Machine-learning estimates, not calculations

According to ML-estimated r2SCAN+rVV10, cubic Mo$_{3}$Ge (110) on cubic CdS (110) (remark: this method failed a lab check: work of separation) has a work of separation (WoS) of 2.33 J/m2.
According to ML-estimated r2SCAN+rVV10, hexagonal Ti$_{2}$GaN (0001) on rhombohedral Ca$_{2}$AsI (0001) (remark: this method failed a lab check: work of separation) has a work of separation (WoS) of 0.89 J/m2.
According to ML-estimated r2SCAN+rVV10, orthorhombic HfSi$_{2}$ (010) on hexagonal CoSn (0001) has a work of separation (WoS) of 4.22 J/m2.
At the ML-estimated r2SCAN+rVV10 level, tetragonal Y$_{2}$BiO$_{2}$ (101) on trigonal PtTe$_{2}$ (0001) shows a work of separation (WoS) of 0.72 J/m2.
At the ML-estimated r2SCAN+rVV10 level, cubic Ag (111) on tetragonal AgAuF$_{4}$ (112) (remark: this method failed a lab check: work of separation) shows a work of separation (WoS) of 1.16 J/m2.
According to ML-estimated r2SCAN+rVV10, cubic Sc$_{3}$InN (110) on orthorhombic Na$_{2}$PtO$_{2}$ (001) (remark: this method failed a lab check: work of separation) has a work of separation (WoS) of 1.9 J/m2.
At the ML-estimated r2SCAN+rVV10 level, hexagonal Mg (0001) on cubic TaIr$_{3}$ (110) shows a work of separation (WoS) of 3.96 J/m2.
At the ML-estimated r2SCAN+rVV10 level, hexagonal K$_{3}$Bi (10-10) on hexagonal MoS$_{2}$ (0001) shows a work of separation (WoS) of 0.35 J/m2.
At the ML-estimated r2SCAN+rVV10 level, orthorhombic ZrPtGe (001) on monoclinic LaNbO$_{4}$ (22-1) (remark: this method failed a lab check: work of separation) shows a work of separation (WoS) of 1.59 J/m2.
At the ML-estimated r2SCAN+rVV10 level, tetragonal MnPd (110) on tetragonal Ba$_{2}$ZrO$_{4}$ (001) (remark: this method failed a lab check: work of separation) shows a work of separation (WoS) of 1.03 J/m2.
According to ML-estimated r2SCAN+rVV10, P63/mmc Mg(10-10) on R-3 CrBr3(0001) (remark: this method failed a lab check: work of separation) has a work of separation (WoS) of 0.27 J/m2.
According to ML-estimated r2SCAN+rVV10, Fm-3m SrF2(110) on Fd-3m Lu2Ti2O7(110) has a work of separation (WoS) of 0.83 J/m2.
According to ML-estimated r2SCAN+rVV10, Ir (111) bonded to LiTaO$_{3}$ (11−20) (lithium niobate type) (remark: this method failed a lab check: a work of adhesion's change between two substrates) has an interfacial cleavage energy of 1.37 J/m2.
At the ML-estimated r2SCAN+rVV10 level, rhombohedral PdCoO$_{2}$ (0001) on rhombohedral Ti$_{2}$O$_{3}$ (0001) shows a work of separation (WoS) of 4.84 J/m2.
According to ML-estimated r2SCAN+rVV10, tetragonal Pa (110) on orthorhombic SrSn (001) has a work of separation (WoS) of 1.78 J/m2.
According to ML-estimated r2SCAN+rVV10, cubic Na (111) on cubic LaB$_{6}$ (111) has a work of separation (WoS) of 1.11 J/m2.
According to ML-estimated r2SCAN+rVV10, P4/nmm HfSiS(001) on I4/mcm Ta2Ni(110) has a work of separation (WoS) of 2.8 J/m2.
At the ML-estimated r2SCAN+rVV10 level, cubic Cu (110) on cubic Co$_{2}$FeSi (110) shows a work of separation (WoS) of 3.54 J/m2.
According to ML-estimated r2SCAN+rVV10, Cd (0001) bonded to NaF (110) (rock salt type) (remark: this method failed a lab check: a work of adhesion's change between two substrates) has an interfacial cleavage energy of 0.45 J/m2.
According to ML-estimated r2SCAN+rVV10, orthorhombic RbO (011) on monoclinic Ta$_{2}$O$_{5}$ (100) has a work of separation (WoS) of 0.5 J/m2.
According to ML-estimated r2SCAN+rVV10, Li(110) on SnO2(101) (rutile structure) (remark: this method failed a lab check: a work of adhesion's change between two substrates) has an interfacial cleavage energy of 3.59 J/m2.
At the ML-estimated r2SCAN+rVV10 level, hexagonal Pd$_{2}$Ge (10-10) on cubic TmAu (110) shows a work of separation (WoS) of 3 J/m2.
At the ML-estimated r2SCAN+rVV10 level, Pm-3m ThRh3(111) on Fd-3m ZnCr2O4(111) (remark: this method failed a lab check: work of separation) shows a work of separation (WoS) of 2.68 J/m2.
According to ML-estimated r2SCAN+rVV10, cubic Ti$_{3}$InN (100) on tetragonal ZnF$_{2}$ (100) (remark: this method failed a lab check: work of separation) has a work of separation (WoS) of 1.71 J/m2.